* Mo2 Nd1 O8 Tl1 (space group P4/nnc), (1 0 0) surface, from the bulk band edges: ML-r2SCAN meta-GGA (remark: 4f levels left out) ionization potential (IP) 7.6 eV
* CuPd(110) on Nb2O5(111) (B-type pentoxide structure): ML-r2SCAN+rVV10 (remark: this method failed a lab check) ideal work of separation 1.0 J/m2
* B6 Ta1 Ti2 (space group P6/mmm), (0001) surface: ML-r2SCAN meta-GGA workfunction 4.3 eV
* MgIn2GeP4 (space group I-42m): ML-r2SCAN+rVV10 κ$_{L}$ (avg., isotopically pure, 300 K, r2SCAN-BTE) 24 W m-1 K-1
* Lu3Si5 on H-terminated diamond(110): ML-r2SCAN with HSE06 band edges (remark: this method failed a lab check) electron injection barrier 4.8 eV
* Co1 Cr5 Mo3 Ti5 (space group Cmmm): ML-r2SCAN meta-GGA plasma energy ħω_p 3.8 eV
* Cl18 Ge2 K6 Si1 (space group P6$_{3}$22): ML-HSE06 hybrid DFT high-frequency dielectric constant 2.7
* Ag1 Cu2 Hf1 Li1 S2 Te2 (space group Cmm2), vacancy-mediated Te self-diffusion, ion charge: 1, path: the easiest: ML-r2SCAN on a learned potential's paths E$_{mig}$ 1.2 eV